{"compound": "ordered Ba0.5Ca0.5F2", "space_group": "Cmc21", "system": "barium vacancy migration, ion charge: 2, path: the easiest", "method": "ML-HSE06 on a learned potential's paths", "migration barrier [eV]": 1.40}
{"compound": "a-Ti0.54Ge0.46ON0.67", "method": "ML-r2SCAN meta-GGA", "remark": "a learned potential made the glass", "formation energy [eV/atom]": -1.81}
{"compound": "La5Nb3In6CuNi2", "space_group": "I4/mcm", "method": "ML-r2SCAN meta-GGA", "shear modulus [GPa]": 33.4}
{"compound": "Cd4ZrTi3O12", "space_group": "I4mm", "method": "ML-r2SCAN meta-GGA", "estimated band gap [eV]": 2.51}
{"compound": "Ba2Mg3Fe", "space_group": "R-3m", "method": "ML-r2SCAN meta-GGA", "plasma frequency [eV]": 2.46}
{"compound": "amorphous Al36Sr30Ta24Si10 oxide", "method": "ML-r2SCAN meta-GGA", "remark": "a learned potential made the glass", "formation energy [eV/atom]": -3.17}
{"compound": "Fd-3m MgIn2S4(100) on P42/mnm MnF2(100)", "method": "ML-r²SCAN+rVV10 with HSE06 band edges", "valence offset (film less substrate) [eV]": 0.48}
{"compound": "Ag4Cu6Mg2Sb4S13", "space_group": "I-42m", "system": "(110) surface", "method": "ML-r2SCAN meta-GGA", "surface energy [J/m2]": 0.39}
{"compound": "KNiF5", "space_group": "Pna21", "method": "ML-r2SCAN meta-GGA", "electronic permittivity by r2SCAN": 2.76}
{"compound": "Al0.5Ga0.5As0.875Sb0.125–Si1−xGex (x = 0.375) heterointerface (substrate: Ge(001))", "method": "ML-HSE06 + spin-orbit coupling", "remark": "this method failed a lab check", "electron barrier from the first layer into the second [eV]": -0.65}
{"compound": "Sr-doped Cu at 400 K", "method": "ML-r2SCAN meta-GGA", "free energy of segregation to grain boundaries [eV]": -2.00}
{"compound": "Ca3CdSi3O10", "space_group": "Cmmm", "method": "ML-r2SCAN meta-GGA", "remark": "without LO-TO splitting", "highest zone-center phonon [cm-1]": 1066}
{"compound": "GaSb–InxAl1−xAs (x = 0.5625) heterointerface (substrate: AlSb(001))", "method": "ML-HSE06 + spin-orbit coupling", "remark": "this method failed a lab check", "hole barrier from the first layer into the second [eV]": 0.63}
{"compound": "rhombohedral YOF (0001) on a rhombohedral RbNdS2 (10-14) substrate", "method": "ML-r²SCAN+rVV10 with HSE06 band edges", "remark": "4f levels left out", "valence offset (film less substrate) [eV]": -2.17}
{"compound": "ZnS2", "space_group": "Pa-3", "system": "(201) surface", "method": "ML-r²SCAN+rVV10", "surface energy [J/m2]": 0.59}
{"compound": "MoTi4N5", "space_group": "R-3m", "system": "(10-17) surface", "method": "ML-r2SCAN meta-GGA", "work function [eV]": 3.30}
{"compound": "Y3GaO6", "space_group": "Cmc21", "system": "(110) surface, from the bulk band edges", "method": "ML-HSE06 hybrid DFT", "ionization potential [eV]": 6.26}
{"compound": "a-Se73Sn27", "method": "ML-r2SCAN meta-GGA", "remark": "a learned potential made the glass", "static dielectric constant": 13.7}
{"compound": "Li3Bi3N2O10", "space_group": "P1", "system": "at a temperature of 300 K", "method": "ML-r²SCAN+rVV10", "isotopically pure lattice thermal conductivity [W/(m K)]": 1.03}
{"compound": "AuSi2Te2", "space_group": "C2/c", "method": "ML-HSE06 hybrid DFT", "estimated band gap [eV]": 0.00}
{"compound": "Sr6GaRu2O12", "space_group": "C2/m", "method": "ML-r2SCAN meta-GGA", "bulk modulus [GPa]": 138}
{"compound": "La2Cu3In", "space_group": "Fmmm", "method": "ML-r2SCAN meta-GGA", "shear modulus [GPa]": 15.7}
{"compound": "In0.0625Ga0.9375As/GaAs0.5625Sb0.4375 on GaAs(001)", "method": "ML-HSE06 + spin-orbit coupling", "remark": "this method failed a lab check", "electron barrier from the first layer into the second [eV]": 0.24}
{"compound": "Fe2CoInN", "space_group": "P4/mmm", "system": "(112) surface", "method": "ML-RPBE", "adsorption energy of H by RPBE [eV]": -0.46}
{"compound": "Sc3Ni6Ga2", "space_group": "Im-3m", "method": "ML-r2SCAN meta-GGA", "plasma frequency [eV]": 2.30}
{"compound": "Ge–Si1−xSnx (x = 0.03125) heterointerface (substrate: Si0.03Ge0.97(001))", "method": "ML-HSE06 + spin-orbit coupling", "remark": "this method failed a lab check", "hole barrier from the first layer into the second [eV]": 0.49}
{"compound": "VRh3In2", "space_group": "P4/mmm", "method": "ML-r2SCAN meta-GGA", "resistivity at 300 K [μΩ cm]": 28.2}
{"compound": "CaHf31C16N16", "space_group": "Cm", "method": "ML-r2SCAN meta-GGA", "plasma frequency [eV]": 4.61}
{"compound": "Pd5CuHg3", "space_group": "I4mm", "method": "ML-r2SCAN meta-GGA", "shear modulus [GPa]": 36.4}
{"compound": "film of Al (111) on LaPO4 (010)", "method": "ML-r²SCAN+rVV10 with HSE06 band edges", "electron barrier [eV]": 2.75}
{"compound": "NaScCoBiAs", "space_group": "P1", "method": "ML-r2SCAN meta-GGA", "shear modulus [GPa]": 24.9}
{"compound": "1L-BiOCl in contact with graphite", "method": "ML-r²SCAN+rVV10 with HSE06 band edges", "remark": "this method failed a lab check", "electron barrier [eV]": -0.01}